ML-DFT (r2SCAN) predicts that Tb4Co3Si12Ni (space group P21/m) has a reflectivity (650 nm) of 53.2 %.
ML-DFT (r2SCAN) predicts that TaCuZr2 (space group No. 129) has a reflectivity (650 nm) of 60.6 %.
ML-DFT (r2SCAN) gives Rh4SnSb3 (space group No. 25) a reflectivity (650 nm) of 53.5 %.
ML-DFT (r2SCAN) predicts that K3Na2Sn3 (space group No. 63) has a reflectivity (650 nm) of 38.3 %.
ML-DFT (r2SCAN) gives Fr2InCuF6 (space group Fm-3m) a reflectivity (650 nm) of 7.7 %.
ML-DFT (r2SCAN) gives Ce5NiPb3 (space group No. 193) a reflectivity (650 nm) of 49.2 %.
ML-DFT (r2SCAN) gives TiCoZn2 (space group No. 139) a reflectivity (650 nm) of 53.4 %.
ML-DFT (r2SCAN) predicts that Pd2ZnAl2Au2 (space group No. 12) has a reflectivity (650 nm) of 66.6 %.